Machine-learning estimates, not calculations

* Ti₅Al₂C₃(0001) deposited on LaRu₂(110): ML-r2SCAN+rVV10 ideal work of separation (W_sep) 4.13 J/m^2
* In(101) deposited on monoclinic MoO₂(100): ML-r2SCAN+rVV10 ideal work of separation (W_sep) 0.79 J/m^2
* Hf₅Si₃(0001) deposited on Pt(100): ML-r2SCAN+rVV10 ideal work of separation (W_sep) 6.39 J/m^2
* Ca₂Sn(001) deposited on rhombohedral Ga₂O₃(011̄2): ML-r2SCAN+rVV10 ideal work of separation (W_sep) 1.6 J/m^2
* RuAl(110) deposited on Cs₂SnCl₆(110): ML-r2SCAN+rVV10 (remark: this method failed a lab check: work of separation) ideal work of separation (W_sep) 0.7 J/m^2
* NdGa₂(101̄1) deposited on TaMoN(001): ML-r2SCAN+rVV10 ideal work of separation (W_sep) 1.67 J/m^2
* TaN(112̄0) (P6̄m2) deposited on Ra(100): ML-r2SCAN+rVV10 ideal work of separation (W_sep) 1.64 J/m^2
* Zn(0001) on TiSi(110) (FeB structure): ML-r2SCAN+rVV10 (remark: this method has passed no lab check, and failed one on pairs that react) separation work 1.85 J/m^2